trigonal Zn₃H₆N₁₈Cl₁₀F₆ (P3̄m1) / ML-r²SCAN+SOC / valence spin splitting coefficient α 0.0000 eV Å
orthorhombic C₂H₂ZnIN₃S (Pbcn) / ML-r²SCAN+SOC / valence spin splitting coefficient α 0.0000 eV Å
monoclinic Si₁₆SeS₃₁ (C2) / ML-r²SCAN+SOC / valence spin splitting coefficient α 0.0698 eV Å
orthorhombic CsGaBr₄ (Pnma) / ML-r²SCAN+SOC / valence spin splitting coefficient α 0.0000 eV Å
orthorhombic CsSrBi (Pnma) / ML-r²SCAN+SOC / valence spin splitting coefficient α 0.0000 eV Å
tetragonal CaAg₂SnP₂Se₈ (P4₂/mnm) / ML-r²SCAN+SOC / valence spin splitting coefficient α 0.0000 eV Å
triclinic KMo₂ReO₈ (P1̄) / ML-r²SCAN+SOC / valence spin splitting coefficient α 0.0000 eV Å
trigonal ZnSnWS₆ (P3̄1c) / ML-r²SCAN+SOC / valence spin splitting coefficient α 0.0000 eV Å
monoclinic Fr₁₀K₃Li₅H₁₈ (C2) / ML-r²SCAN+SOC / valence spin splitting coefficient α 0.0952 eV Å
tetragonal In₂WO₆ (P4₂/mnm) / ML-r²SCAN+SOC / valence spin splitting coefficient α 0.0000 eV Å
Ga2(CN2)3 (C2/m) / ML-r²SCAN+SOC / valence spin splitting coefficient α 0.0000 eV Å
orthorhombic CsAgMgS₂ (Cmme) / ML-r²SCAN+SOC / valence spin splitting coefficient α 0.0000 eV Å
trigonal CaCr₂O₇ (P3₂) / ML-r²SCAN+SOC / valence spin splitting coefficient α 0.0486 eV Å
C14H32Br6P2Se (P-1) / ML-r²SCAN+SOC / valence spin splitting coefficient α 0.0000 eV Å
orthorhombic Ba₂BiB₁₁O₂₀ (Pmn2₁) / ML-r²SCAN+SOC / valence spin splitting coefficient α 0.0497 eV Å
tetragonal Na₂BeH₄ (I4/m) / ML-r²SCAN+SOC / valence spin splitting coefficient α 0.0000 eV Å
monoclinic K₂SeO₄ (C2/m) / ML-r²SCAN+SOC / valence spin splitting coefficient α 0.0000 eV Å
monoclinic KNa₆WCN₅ (Cc) / ML-r²SCAN+SOC / valence spin splitting coefficient α 0.0713 eV Å
monoclinic Cs₃SiTe₃ (C2/m) / ML-r²SCAN+SOC / valence spin splitting coefficient α 0.0000 eV Å
Ti2SnO6 (P-31m) / ML-r²SCAN+SOC / valence spin splitting coefficient α 0.0000 eV Å
triclinic F₄₄H₃₀O₄ (P1̄) / ML-r²SCAN+SOC / valence spin splitting coefficient α 0.0000 eV Å
rhombohedral LiSr₃NbO₆ (R3̄c) / ML-r²SCAN+SOC / valence spin splitting coefficient α 0.0000 eV Å
monoclinic Rb₂BaZn₂Se₄ (Cm) / ML-r²SCAN+SOC / valence spin splitting coefficient α 0.1011 eV Å
N16H12FIO2Se (P-1) / ML-r²SCAN+SOC / valence spin splitting coefficient α 0.0000 eV Å
orthorhombic CaGeO₂S (Cmcm) / ML-r²SCAN+SOC / valence spin splitting coefficient α 0.0000 eV Å
tetragonal LaBi₂O₄I (P4/mmm) / ML-r²SCAN+SOC / valence spin splitting coefficient α 0.0000 eV Å
orthorhombic NaLaZr₂O₆ (Imm2) / ML-r²SCAN+SOC / valence spin splitting coefficient α 0.0943 eV Å
Cd5(SbO4)3Cl (P63/m) / ML-r²SCAN+SOC / valence spin splitting coefficient α 0.0000 eV Å
monoclinic RbNa₄F₅ (C2/m) / ML-r²SCAN+SOC / valence spin splitting coefficient α 0.0000 eV Å
tetragonal YIn₂O₄F (P4/mmm) / ML-r²SCAN+SOC / valence spin splitting coefficient α 0.0000 eV Å
H8C7S3N2 (I4/mmm) / ML-r²SCAN+SOC / valence spin splitting coefficient α 0.0000 eV Å
trigonal K₃S₂Se (P3̄m1) / ML-r²SCAN+SOC / valence spin splitting coefficient α 0.0000 eV Å